Crystal; Symmetry; Theory; Result
(118) Si2Te2P2Se4S surface; I-4m2; ML-r²SCAN+rVV10; specific surface energy 0.25 J/m2
InMg2AgS4; I-42m; ML-DFT (r2SCAN); electronic dielectric constant 4.81